Learned estimates of DFT results for known or invented materials:

When ZnSnF6(01-12) covered by Pd(110) is calculated with ML-r²SCAN+rVV10 with HSE06 band edges (remark: this method failed a lab check), the ΦBn is 0.1 eV.

When K2BaUTe4 (P2/m) is calculated with ML-r²SCAN+rVV10, the effective mass (holes) is 1.5 m_e.

When amorphous La57Ta43 oxide is calculated with ML-r²SCAN (remark: a learned potential made the glass), the low-frequency dielectric constant is 22.

We ran ML-r²SCAN+rVV10 on a-Zn0.52La0.48O1.24 (remark: a learned potential made the glass) and found that its Young's modulus E is 79 GPa.

We ran ML-r²SCAN+rVV10 on Cs2K3Rb4Hg6Br21 (P-1, #2) and found that its effective mass (holes) is 4 m_e.

We ran an ML model of the study of adsorption in HSE06 (starting from r²SCAN's structures) on Zr2NbC3(100) surface (Immm, #71) and found that its HSE06 adsorption energy of O is 0.2 eV.

When Mg0.1875Cd0.8125Se/Al0.25Ga0.75As0.9375Sb0.0625 grown on InAs0.875P0.125(001) is calculated with ML-HSE06 + SOC (remark: this method failed a lab check), the conduction-band offset (Al0.25Ga0.75As0.9375Sb0.0625 minus Cd0.8125Mg0.1875Se) is 0.1 eV.

We ran ML-r²SCAN on a-SiO2/(Ac,Zr)Ox/a-HfO2 (Ac:Zr = 50:50 in the interlayer) (remark: a learned potential made the glass; this method failed a lab check; the HfO2 is largely crystalline) and found that its ΔVt is -0.41 V.

We ran ML-r²SCAN on Nb4Bi2AsP (P-3m1, #164) and found that its K0 is 134 GPa.

When Cs4Pr6OsI13 (C2/m, #12) is calculated with ML-r²SCAN+rVV10, the conduction-band effective mass is 5 m_e.

We ran ML-r²SCAN+rVV10 on the (01-12) surface of Ba2Be2Tl2PbF13 (R-3m) (from the bulk band edges) and found that its VBM depth below vacuum is 7.0 eV.

When CaIr2Be2 (I4/mmm, #139) is calculated with ML-r²SCAN, the unscreened plasma frequency is 3.1 eV.

We ran an ML model of the study of a defect (r²SCAN+rVV10, against HSE06's band edges, with one trapped carrier's self-interaction removed) on P on Te's site in MgCd4Te5 (I-4m2) (remark: further charges may be stable) and found that its mid-gap defect formation energy in the most favourable chemical-potential limit is 0.5 eV.

We ran ML-r²SCAN+rVV10 on monolayer WSSe (Se side down) on VN(100) and found that its work per unit area to rigidly separate the interface is 0.5 J m-2.

We ran ML-r²SCAN on Cd3SnO(100) surface (Pm-3m, #221) and found that its specific surface energy is 0.4 J m-2.

When BiAsB6O12 (P2, #3) is calculated with ML-r²SCANh (remark: without LO-TO splitting), the highest-frequency Γ mode without LO–TO splitting is 1520 1/cm.

We ran ML-r²SCAN on Ra2CuYO4(103) surface (P4/mmm, #123) and found that its specific surface energy is 0.9 J m-2.

We ran ML-r²SCAN+U on PbCu3Zr2O8Cl2 (Ibam, #72) and found that its formation energy from the elements is -2.0 eV/atom.

We ran ML-r²SCAN+rVV10 on IrO2(100) on a ZnSnO3(11-20) substrate (remark: this method failed a lab check) and found that its W_sep is 3.3 J m-2.

We ran ML-r²SCAN on Ti2CoPd3(001) surface (P4/mmm, #123) and found that its workfunction is 4.3 eV.

We ran ML-r²SCAN+rVV10 on Ti(10-10) on a Ba3V2O8(01-12) substrate (remark: this method failed a lab check) and found that its W_sep is 1.8 J m-2.

When the (130) surface of Na7HfSn6HSe18 (C2) is calculated with ML-r²SCAN, the VBM depth below vacuum is 5.4 eV.

We ran ML-r²SCAN+rVV10 with HSE06 band edges on single-layer PtTe2/Ru(10-10) (remark: this method failed a lab check) and found that its ΦBn is 1.1 eV.

When Sb-site O (O_Sb) in InGa2Sb3 (Cc, #9) is calculated with ML-HSE06 (remark: further charges may be stable), the trap level Et − Ev (0/-) is 0.3 eV.

We ran ML-r²SCAN+rVV10 on single-layer ZrNCl/HfTe2 and found that its work per unit area to rigidly separate the interface is 0.2 J m-2.

We ran ML-r²SCAN+rVV10 on K2Pa2NpSe6 (C2/m, #12) (remark: without LO-TO splitting) and found that its highest-frequency Γ mode without LO–TO splitting is 190 1/cm.

When amorphous As18Sb14Se68 is calculated with an ML model of a learned potential, the ρ is 4.6 g/cc.

We ran ML-r²SCAN on Sc2Ni3Zn4 (Fmmm, #69) and found that its formation energy from the elements is -0.4 eV/atom.

We ran ML-r²SCAN with HSE06 band edges on Pt7Cu on 3C-SiC(001) (remark: this method failed a lab check) and found that its ΦBn is 0.7 eV.

When MnVPWO9 (Pnma, #62) is calculated with ML-r²SCAN+rVV10, the predicted energy gap is 1.3 eV.

When a Ni2In/3C-SiC(001) stack is calculated with ML-r²SCAN, the areal energy density of the interface is 0.9 J m-2.

We ran ML-r²SCAN on a film of crystalline Cu3W on a-ZrO2 (remark: a learned potential made the glass; this method failed a lab check) and found that its effective work function is 4.0 eV.